# Predictions of a model fitted to DFT (not first-principles results)

ML-r²SCAN predicts that CaNiOS in P4/nmm, tetragonal has a hole effective mass mp* of 1.3 m₀. ML-r²SCAN+rVV10 gives TiMnPtS6 in R3m, rhombohedral a hole effective mass mp* of 1.1 m₀. ML-r²SCAN gives Cs2MgZn2Te4 in Ibam, orthorhombic a hole effective mass mp* of 1.0 m₀. ML-r²SCAN predicts that SrYAgS3 in Pnma, orthorhombic has a hole effective mass mp* of 1.1 m₀. an ML model of a calculation of effective masses (r²SCAN on HSE06's structure, without spin-orbit coupling) gives Ce3HfO8 in C2/c, monoclinic an average effective mass of holes of 2.2 m₀. ML-r²SCAN gives ScTaO4 in P21/c a hole effective mass mp* of 2.2 m₀. ML-r²SCAN+rVV10, averaged at 300 K gives BAsO4 (boron arsenate) in P3_121, trigonal an average effective mass of holes of 5 m₀. ML-r²SCAN+rVV10 predicts that Pb6H12CuN6O10 in P-1 has a hole effective mass mp* of 11 m₀. ML-r²SCAN+rVV10 predicts that Na2BaP2S6·8H2O in C2/c, monoclinic has a hole effective mass mp* of 10 m₀. ML-r²SCAN+U gives SrTi16V7O40 in P-1, triclinic a hole effective mass mp* of 19 m₀. ML-r²SCAN+rVV10 gives Zn2GeSiAs4 in I-4, tetragonal a hole effective mass mp* of 0.4 m₀. ML-r²SCAN+rVV10 predicts that C6H8N2O4 in P2_1/c, monoclinic has a hole effective mass mp* of 7 m₀. ML-r²SCAN predicts that LaBeGa3GeN6 in I-42m, tetragonal has a hole effective mass mp* of 1.3 m₀. ML-r²SCAN+rVV10 predicts that HfS2O8 in P-3m1, trigonal has a hole effective mass mp* of 7 m₀. ML-r²SCAN predicts that Cs2Rb3Si4Au3 in I4_1/a, tetragonal has a hole effective mass mp* of 2.3 m₀. ML-r²SCAN+rVV10 gives KRbNa2Mo2O8 in P2_1/m, monoclinic a hole effective mass mp* of 10 m₀. ML-r²SCAN predicts that V3Co3H3Se10Br in P21 has a hole effective mass mp* of 4 m₀. ML-r²SCAN predicts that Ba4WTa3N12 in Cm, monoclinic has a hole effective mass mp* of 4 m₀. ML-r²SCAN+U+rVV10 gives K3Mn2Cl2F5 in I4/mmm a hole effective mass mp* of 13 m₀. ML-r²SCAN+rVV10 gives Tl3CeY2Te6 in C2/m, monoclinic a hole effective mass mp* of 2.9 m₀. ML-r²SCAN gives KSc2NbO6 in C2/m a hole effective mass mp* of 3.1 m₀. ML-r²SCAN gives Ba7Ti(BO3)6 in R-3 a hole effective mass mp* of 11 m₀. ML-r²SCAN+U predicts that Na3Zr2MoO6 in C2/m, monoclinic has a hole effective mass mp* of 4 m₀. ML-r²SCAN+rVV10 gives Rb2CdI2Cl2 in Ama2, orthorhombic a hole effective mass mp* of 2.6 m₀. ML-r²SCAN+U gives ZnMn2(PO4)2 in C2/c a hole effective mass mp* of 10 m₀. ML-r²SCAN gives YSbF8 in P2_1/m, monoclinic a hole effective mass mp* of 15 m₀. ML-r²SCAN predicts that Ra3Sc2IrO9 in P-3m1, trigonal has a hole effective mass mp* of 3 m₀. ML-r²SCAN+rVV10 predicts that U3SnI7Br6O15 in Aem2, orthorhombic has a hole effective mass mp* of 1.8 m₀. ML-r²SCAN gives Sc3Nb3O6(BO3)2 in P-62m, hexagonal a hole effective mass mp* of 2.0 m₀. ML-r²SCAN gives Cu3HfO5 in P2_1/c, monoclinic a hole effective mass mp* of 5 m₀. ML-r²SCAN predicts that MgGa2V3O8 in C2/m has a hole effective mass mp* of 5 m₀. ML-HSE06 with spin-orbit coupling where it matters, averaged at 300 K, over all directions gives Ga3AlN4 in Pmn2_1, orthorhombic (carriers: holes) a HSE06 mean hole effective mass mh* of 1.3 m₀.